Q: What does ML-DFT-HSE06 give for B₈In₂PdTl₈ (P4/mmm)?
A: The estimated electronic band gap is 0.00 eV.

Q: What does ML-DFT-HSE06 give for AsBa₄I₅ (C2/m)?
A: The estimated electronic band gap is 2.31 eV.

Task: estimate the ML-DD-r2SCANH with spin-orbit coupling result for AcHf₂LaO₇ (Fd3̄m).
Answer: estimated electronic band gap 6.80 eV

Q: What does ML-DFT-HSE06 give for Ba₄OSSi₄Y₄ (I4/mmm)?
A: The estimated electronic band gap is 0.00 eV.

Task: estimate the ML-DFT-HSE06 result for MgGe2S3 (Pnma).
Answer: estimated electronic band gap 1.73 eV

Q: What does ML-DFT-HSE06 give for GaGe4As (P3m1)?
A: The estimated electronic band gap is 0.68 eV.

Task: estimate the ML-DFT-HSE06 result for CrCu₂O₅ (C2/c).
Answer: estimated electronic band gap 2.42 eV

Task: estimate the ML-DFT-HSE06 result for Cr₃LiS₄Ti₂ (P3̄m1).
Answer: estimated electronic band gap 0.00 eV